{"compound": "Al4Fe3Ti8", "space_group": "P-4m2, no. 115", "method": "ML-DFT-r2SCAN", "magnon bandwidth [meV]": 336}
{"compound": "C9H6BrClS", "space_group": "P21/c, no. 14", "method": "ML-r2SCAN+rVV10 shifted to the HSE06 gap", "birefringence at 589 nm": 0.46}